Estimates, from a fitted model

For each compound: ML-estimated band gap [electron volts]; ML-estimated volume per atom [Å³]; ML-estimated volume modulus [gigapascals]; ML-estimated T_m [kelvins]
MgZnTe1.25S0.75: 2.9 26.7 53 1358
Cs2IrBr6: 1.4 33.5 12 783
AlH15N5F3: 7.3 8.41 17 424
Cu2Ca(AsSe3)2: 1.3 23.7 35 818
Mg0.08Mn0.92SiN2: 3.7 10.96 180 1929
Rb2W3Se3O16: 3.6 15.50 41 1020
Al0.958Y0.0118In0.0276S1.0026: 2.7 20.7 43 1304
orthorhombic Pb3SnSb1.98P0.02S8 (space group Pnma, No. 62): 1.3 25.0 32 940
Al0.77In0.23As: 2.1 23.7 71 1562
monoclinic KBiP1.8Ge0.2S6 (space group P2_1, No. 4): 2.3 24.5 23 894
LiCl0.52Br0.48: 7.9 19.14 30 805
K2NiTeO6: 1.8 14.09 52 1230
Al4Te3Pb: 1.1 28.3 40 1081
NiPO3: 4.1 10.91 90 1480
Hf1.88Sn0.12ZrS6: 1.7 22.5 37 1647
RbSrScTe3: 1.8 35.0 26 1418
Ga0.2In1.8Si2Pb2O9: 3.6 13.43 90 1477
BaKPrSe3: 2.9 32.3 34 1558
Ti0.05Ru0.95Te1.95: 0.37 21.9 110 1610
Tl0.96Co0.04CrO3: 1.4 11.08 190 1575
KAuO3: 2.3 16.00 35 822
CuIn0.66Ga0.34Se2: 1.2 23.4 60 1223
pseudo-hollandite RbCr5Se8: 0.76 21.2 56 1399
Li1.96K0.04CO3: 7.3 9.93 35 966
Ga2SiMgSe6: 2.8 24.6 41 1170
Ti0.82Ge0.18O2: 3.1 10.70 200 1787
Rb4GeP3.9As0.1Se12: 2.0 30.2 15 778
Li4.4Ga0.6TeO6: 4.7 9.18 90 1366
ICl5: 2.7 29.9 9 323
PbTe0.5Se0.35S0.075O0.075: 0.40 30.0 45 1125
Br5CsMn2: 4.3 32.6 14 841
Cs2SnBr4.28Cl1.72: 3.3 34.6 11 775